Estimated by a model fitted to DFT

Task: estimate the ML-estimated HSE06 result for interstitial vanadium complexed with a Mo-on-Cu substitution in cubic Cu2O (space group Pn-3m).
Answer: E_bind for Fermi energy at the valence band edge (energy released on pairing) -0.98 eV

Q: What does estimated r²SCAN give for Pd_i migration in polar orthorhombic HfO2 (q=+3)?
A: The migration barrier is 2.69 eV.

Q: What does ML-HSE06 give for a La-on-Al substitution complexed with an Ag-on-Al substitution in alpha-Al2O3 (remark: shallow levels aren't counted)?
A: The ε(0/1−) − E_v is 1.63 eV.

Task: estimate the ML-HSE06 result for interstitial H complexed with a Sr-on-Si substitution in quartz (SiO2) (space group P3221).
Answer: E_bind for (Sr_Si–H_i)[3−] from Sr_Si[2−] + H_i[1−] (energy released on pairing) -0.98 eV

Q: What does ML-predicted HSE06 give for a C-on-Si antisite complexed with a Bi-on-Si substitution in 4H-SiC?
A: The E_bind for neutral defects (energy released on pairing) is 0.53 eV.

Task: estimate the surrogate HSE06 result for an O-site vacancy complexed with a Mg-on-Si substitution in sinoite (Si2N2O) (remark: shallow levels aren't counted).
Answer: ε(0/1−) − E_v 2.92 eV

Q: What does surrogate HSE06 give for interstitial vanadium complexed with a native Ga interstitial in GaN?
A: The E_bind for Fermi energy at the valence band edge (energy released on pairing) is -2.92 eV.

Task: estimate the ML-estimated HSE06 result for an O-on-Ga antisite complexed with a Lu-on-Ga substitution in monoclinic Ga2O3.
Answer: E_bind for (Lu_Ga–O_Ga)[2−] from Lu_Ga[0] + O_Ga[2−] (energy released on pairing) 0.98 eV

Task: estimate the ML-predicted HSE06 result for Mn on La's site next to Te on O's site in hexagonal La2O3 (space group P-3m1).
Answer: E_bind for (Mn_La–Te_O)[3+] from Mn_La[1+] + Te_O[2+] (energy released on pairing) 1.32 eV

Task: estimate the ML-HSE06 result for Ba on Be's site next to interstitial Cl in wurtzite BeO (space group P63mc) (remark: shallow levels aren't counted).
Answer: ε(1+/0) − E_v 5.13 eV

Q: What does ML-estimated HSE06 give for Ge-vacancy-assisted migration of Ge-site Ta in Ge (q=-2)?
A: The migration barrier is 1.41 eV.

Task: estimate the surrogate HSE06 result for Sc-vacancy-assisted migration of Sc-site Ni in bixbyite Sc2O3 (q=-2).
Answer: migration barrier 2.49 eV

Q: What does ML-r²SCAN give for Al-vacancy-assisted migration of Al-site Re in AlN (q=+1)?
A: The migration barrier is 3.13 eV.

Task: estimate the surrogate HSE06 result for interstitial Cl complexed with a Na-on-Ga substitution in GaAs.
Answer: E_bind for (Na_Ga–Cl_i)[1+] from Na_Ga[0] + Cl_i[1+] (energy released on pairing) 0.98 eV

Task: estimate the ML-estimated r²SCAN result for Hf migration by the interstitial mechanism in ZrO2 (space group P42/nmc) (tetragonal, charge +4).
Answer: migration barrier 2.18 eV

Q: What does surrogate HSE06 give for a Re-on-Ga substitution complexed with a Be-on-In substitution in monoclinic ZnGaInO4 (space group P2/m) (ordered mixed crystal) (remark: shallow levels aren't counted)?
A: The ε(3+/2+) − E_v is 1.58 eV.

Task: estimate the estimated HSE06 result for Sb migration by the interstitial mechanism in YF3 (space group Pnma) (orthorhombic, charge -1).
Answer: migration barrier 0.6 eV

Task: estimate the ML-estimated HSE06 result for a substitutional Pt impurity complexed with a substitutional Au impurity in Si.
Answer: E_bind for (Au_Si–Pt_Si)[0] from Au_Si[0] + Pt_Si[0] (energy released on pairing) 1.48 eV

Q: What does estimated HSE06 give for a Sb-on-W substitution complexed with a C-on-S substitution in tungstenite (WS2) (space group P63/mmc)?
A: The E_bind for (C_S–Sb_W)[1−] from C_S[0] + Sb_W[1−] (energy released on pairing) is 0.3 eV.

Task: estimate the ML-predicted HSE06 result for interstitial Mn complexed with a substitutional Mg impurity in cubic diamond (C).
Answer: E_bind for (Mg_C–Mn_i)[1−] from Mg_C[2−] + Mn_i[1+] (energy released on pairing) 4.02 eV

Task: estimate the ML-r²SCAN result for Br_i migration in AlAs (q=+1).
Answer: migration barrier 1.31 eV

Task: estimate the ML-estimated HSE06 result for a Sr-on-Mg substitution complexed with a Ge-on-Mg substitution in MgO.
Answer: E_bind for (Ge_Mg–Sr_Mg)[2−] from Ge_Mg[2−] + Sr_Mg[0] (energy released on pairing) 0.39 eV

Q: What does ML-predicted HSE06 give for interstitial Fe complexed with an O-site vacancy in quartz-type GeO2 (remark: shallow levels aren't counted)?
A: The ε(3+/2+) − E_v is 1.2 eV.

Task: estimate the ML-predicted HSE06 result for Mn_i migration in zircon-type HfSiO4 (q=+2).
Answer: migration barrier 0.36 eV